Values estimated by a neural network for materials that may not exist:

Cr7ScO12 (R-3, No. 148), (0001)-oriented surface by ML-r2SCAN => IP 4.43 eV
RbScO2 (Pna21, No. 33), (100)-oriented surface by ML-r2SCAN => IP 3.69 eV